Estimates, from a fitted model

# ML-estimated dielectric constant; ML-estimated Young's modulus [GPa]
H4I10Mn2Ni 7.1 19
CoNa2O4Ti 14.6 140
Sb0.05Nd0.95ScO3 25.1 220
CoDyS3 17.9 120
KTa0.1Nb0.9O3 189 160
AgBiMoO8S (I4_1/a) 20.9 66
Gd2O9SiTi2 (C2/m) 24.2 190
CO4Zr (I4_1/a) 12.4 200